However they are worded, all statements below give machine-learned estimates of the named method's results, not calculations or measurements. Some random noise has been added.

For a single titanium interstitial at the Ti/Si (110) interface (remark: an idealized interface), the ML-r2SCAN bulk-to-interface transfer energy (dopant energy at the best interface site minus that in the semiconductor) is about -3.1 eV.
Here the relaxed work of separation for CuPd (110) deposited over 3.0 sulfur atoms per square nanometre on MgF2 (101) (remark: not checked against measurements) is given by ML-r2SCAN as about 0.2 J/m^2.
The ML-HSE06 number for the binding energy (neutral defects, positive = bound) of Mn incorporated on the Ge sublattice adjacent to an interstitial Au atom in zinc-blende SiGe (an ordered alloy) is 1.0 eV.
The ML-HSE06 prediction for the binding energy Eb for neutral defects (positive means attraction) of the Bi_N-Na_Al associate in 2H-aluminum nitride is about 3.4 eV.
For reference, the ML-HSE06 binding energy (energy released when two neutral defects form a neutral pair) for the Mo vacancy adjacent to a single arsenic atom replacing Te in single-layer MoTe2 is 0.8 eV.
In ML-HSE06, the binding energy (positive if they attract) (between neutral defects) associated with cobalt in an interstitial position complexed with a vacancy on the oxygen sublattice (Coᵢ–V_O) in ZnO is 1.3 eV.
For the aluminum-on-Si substitution at the plane of contact between a-Y2Zr2O7 and Si3Ge (001) (remark: an idealized interface; a learned potential made the glass), ML-r2SCAN gives the segregation energy per atom (most stable interface position minus a position inside the semiconductor) as -1.0 eV.
With ML-r2SCAN, the dopant segregation energy (positive if the dopant prefers the semiconductor interior to every interface site) for an extra oxygen atom between lattice sites placed at the Cr-on-Ge (100) interface (remark: an idealized interface) is about -1.39 eV.
At the ML-HSE06 level, the association energy (isolated defects minus complex) for neutral pair from neutral constituents for F<sub>Ge</sub>-N<sub>Si</sub> in zinc-blende SiGe (ordered alloy structure) is about 2.0 eV.
ML-HSE06 predicts the pair binding energy (energy of the isolated neutral defects minus that of the neutral pair) for an added fluorine atom on top of the layer directly beside the phosphorus-on-S substitution in single-layer WS2 to be about 2.9 eV.
[ML-HSE06] The association energy (energy cost of separating the pair) for neutral defects for Sb on Si's site next to interstitial Cr in zinc-blende SiGe (F-43m, an ordered alloy) is about -0.1 eV.
For the pair binding energy (neutral pair from neutral constituents, isolated defects minus complex) for interstitial cobalt paired with a silicon substitutional on oxygen in hexagonal La$_2$O$_3$, the ML-HSE06 value is about 3.49 eV.
Evaluating the binding energy (isolated defects minus complex) for neutral defects for Na on Y's site next to interstitial Ta in cubic Y2O3 (Ia-3) with ML-HSE06 gives about 6.5 eV.
Within ML-HSE06, the E_b (> 0 is attractive) for neutral defects for the Y_Ce-Cl_O complex in fluorite ceria comes to 1.0 eV.
